Estimates from a network trained on simulations for possibly hypothetical materials (not calculations):

| compound | space group | system | functional | remark | result |
|---|---|---|---|---|---|
| Sb₂S₂Se | R3̄m | neutral missing sulfur atom, S-rich | ML-r²SCAN+rVV10 | - | defect formation energy 1.4 eV |
| Mg2SnSiAs4 | I-4 | Si vacancy, in the growth that favours it most | ML-r²SCAN+rVV10 with HSE06 band edges | further charges may be stable | E_form (E_F at midgap) 1.7 eV |
| amorphous Fe68B24Si8 | - | - | ML-r²SCAN | a learned potential made the glass | gravimetric density 7.0 g/cm³ |
| MgCu₂/InGaP₂(001) Schottky junction | - | - | ML-r²SCAN | - | γ_int 0.3 J m⁻² |
| Ni₃Sn | P3̄ | - | ML-r²SCAN | - | orientation-averaged linear expansion coefficient α(300 K) 13 ppm/°C |
| (011̄5)-oriented Na₂Ca₂N surface | R3̄m | - | ML-r²SCAN | - | energy of oxygen adsorption with the regularized-restored SCAN (r²SCAN) functional -2.1 eV |
| Rb3In7Ge5Te3O15 | P1 | - | ML-DD-RSH-CAM with r²SCAN's spin-orbit coupling | - | predicted band gap 2.7 eV |
| In₀.₅Ga₀.₅As₀.₆₈₇₅Sb₀.₃₁₂₅/AlSb heterojunction, pseudomorphic on InP(001) | - | - | ML-HSE06 + spin-orbit coupling | this method failed a lab check | valence band lineup (In₀.₅Ga₀.₅As₀.₆₈₇₅Sb₀.₃₁₂₅ measured from AlSb) 0.0 eV |
| ThAg5P2Pd2O18 | R-3c | - | ML-r²SCAN | - | ΔH_f -1.1 eV per atom |
| Sc2ZnSi3 | Fmmm | - | ML-r²SCAN | - | compression modulus 101 GPa |
| amorphous Si64B27Al9 oxynitride with 76% N | - | - | ML-r²SCAN | a learned potential made the glass | static k value 7.2 |
| YAg(CO₃)₂ | C2/c | - | ML-GW (G0W0 from r²SCAN) | - | predicted band gap 6.1 eV |
| NiZrWN₄ | P4₁22 | - | ML-r²SCANh | without LO-TO splitting | highest Γ-point phonon frequency 895 cm^-1 |
| LiMnVO₄ | Cmcm | antisite lithium on the vanadium sublattice | ML-HSE06 | further charges may be stable | acceptor level (0/-1) above E_v 1.4 eV |
| Nd4Sc6Sn3Bi2Sb3 | Cmcm | - | ML-r²SCAN+rVV10 | - | compression modulus 70 GPa |
| YTaAl₄CuNiPt₂ | P4/mmm | - | ML-r²SCAN | - | Drude plasma energy ħΩ_p 4.4 eV |
| NbSe₂/1L MoSi₂N₄ junction | - | - | ML-r²SCAN+rVV10 | - | work per unit area to rigidly separate the interface 0.3 J m⁻² |
| Mg2Hg2TeS3 | Pmn21 | (110) surface | ML-r²SCAN+rVV10 | - | E_surf 0.4 J m⁻² |
| Sb(0001) on LiTaO3(10−10) (lithium niobate structure) | - | - | ML-r²SCAN+rVV10 with HSE06 band edges | - | Schottky barrier Φ_n 1.8 eV |
| Im-3m W(111) on Cm AlGa3N4(010) [wurtzite (11-20)] | - | - | ML-r²SCAN+rVV10 with HSE06 band edges | this method failed a lab check | Schottky barrier Φ_n 1.3 eV |
| (213̄0)-oriented Rh₃Sn surface | P6₃/mmc | - | ML-r²SCAN | - | energy of hydrogen adsorption with the regularized-restored SCAN (r²SCAN) functional -0.7 eV |
| C10H10BrO5Nb | P-1 | - | ML-r²SCAN+rVV10 | - | m_e* 9 m₀ |
| MgZn₃W₄O₁₆ | P2 | - | ML-r²SCAN | - | effective mass (holes) 3 m₀ |
| β-Al0.25In0.25Ga1.5O3/β-AlIn0.25Ga0.75O3 on β-Ga2O3(010) | - | - | an ML model of a dielectric-dependent hybrid + spin-orbit coupling | this method failed a lab check | valence band lineup (β-Al₀.₂₅In₀.₂₅Ga₁.₅O₃ measured from β-AlIn₀.₂₅Ga₀.₇₅O₃) 0.1 eV |